ML estimates (not first-principles results).

- La2Zn9Al16 intermetallic (space group Immm, orthorhombic): ML-r²SCAN minimum unscreened plasma energy over polarizations 4.56 eV
- Ba2Mg5In5 intermetallic (space group P6_3/mmc, hexagonal): ML-r²SCAN minimum unscreened plasma energy over polarizations 3.29 eV
- CaNb8Ni5Pt intermetallic (space group P-3m1, trigonal): ML-r²SCAN minimum unscreened plasma energy over polarizations 1.86 eV
- strontium actinium tin germanide (Sr6Ac8SnGe7) (space group C2/m, monoclinic): ML-r²SCAN minimum unscreened plasma energy over polarizations 0.80 eV
- ScBaCu10 (space group Pmmm): ML-r²SCAN minimum unscreened plasma energy over polarizations 3.64 eV
- BaCa3Be13Cu9Sb2 (space group Immm, orthorhombic): ML-r²SCAN minimum unscreened plasma energy over polarizations 2.15 eV
- Hf12B2PdRuRh5 (space group I4/mmm, tetragonal): ML-r²SCAN minimum unscreened plasma energy over polarizations 2.08 eV
- MgTa6In intermetallic (space group P4/mmm, tetragonal): ML-r²SCAN minimum unscreened plasma energy over polarizations 3.33 eV
- LaGa intermetallic (space group Cmcm, orthorhombic): ML-r²SCAN minimum unscreened plasma energy over polarizations 2.18 eV
- calcium indium bismuth nitride (Ca3InBi2N) (space group Immm, orthorhombic): ML-r²SCAN+rVV10 minimum unscreened plasma energy over polarizations 0.98 eV
- La5As4Se (space group C2/m): ML-r²SCAN+rVV10 minimum unscreened plasma energy over polarizations 2.86 eV
- La4ScBi3Pd7Se (space group Amm2, orthorhombic): ML-r²SCAN minimum unscreened plasma energy over polarizations 1.29 eV
- Mg5SbAu2 (space group Pbam): ML-r²SCAN minimum unscreened plasma energy over polarizations 3.97 eV
- zirconium iridium zinc silicide (ZrIrZnSi2) (space group I-4m2, tetragonal): ML-r²SCAN minimum unscreened plasma energy over polarizations 3.50 eV
- Sc5Pd4Al intermetallic (space group P4/mmm, tetragonal): ML-r²SCAN minimum unscreened plasma energy over polarizations 4.04 eV
- Th3Mn3Ga8 (space group Immm): ML-r²SCAN minimum unscreened plasma energy over polarizations 1.91 eV
- GdFe2Ge2 (space group I4/mmm): ML-r²SCAN minimum unscreened plasma energy over polarizations 3.59 eV
- Hf6ZnAl intermetallic (space group Fm-3m, cubic): ML-r²SCAN minimum unscreened plasma energy over polarizations 3.43 eV
- Sr2Rh3AuZn4 intermetallic (space group P-4m2, tetragonal): ML-r²SCAN minimum unscreened plasma energy over polarizations 2.87 eV
- FeAl9Sc2 intermetallic (space group P4/mmm, tetragonal): ML-r²SCAN minimum unscreened plasma energy over polarizations 3.10 eV
- Pt2Au3Ga intermetallic (space group Pc, monoclinic): ML-r²SCAN minimum unscreened plasma energy over polarizations 5.01 eV
- CoPt5 intermetallic (space group P4/mmm, tetragonal): ML-r²SCAN minimum unscreened plasma energy over polarizations 5.37 eV
- SmZn12 intermetallic (space group I4/mmm, tetragonal): ML-r²SCAN minimum unscreened plasma energy over polarizations 4.99 eV
- yttrium oxide (Y3O4) (space group I4/mmm, tetragonal): ML-r²SCAN minimum unscreened plasma energy over polarizations 1.85 eV
- Ta3InBi8 intermetallic (space group P6_3mc, hexagonal): ML-r²SCAN minimum unscreened plasma energy over polarizations 2.09 eV
- Ti3CoIr2 intermetallic (space group P6/mmm, hexagonal): ML-r²SCAN minimum unscreened plasma energy over polarizations 2.65 eV
- La2YIn9 intermetallic (space group Pm, monoclinic): ML-r²SCAN minimum unscreened plasma energy over polarizations 4.12 eV
- Cd4AsS3 (space group I4/mmm, tetragonal): ML-r²SCAN minimum unscreened plasma energy over polarizations 1.80 eV
- Ta3V2Cr4 intermetallic (space group Imma, orthorhombic): ML-r²SCAN minimum unscreened plasma energy over polarizations 3.53 eV
- Ca2RuAuMg4 intermetallic (space group Amm2, orthorhombic): ML-r²SCAN minimum unscreened plasma energy over polarizations 2.95 eV
- MnV2Pd3 intermetallic (space group P4/mmm, tetragonal): ML-r²SCAN minimum unscreened plasma energy over polarizations 2.97 eV
- RhPt9Al2 intermetallic (space group P4/mmm, tetragonal): ML-r²SCAN minimum unscreened plasma energy over polarizations 3.36 eV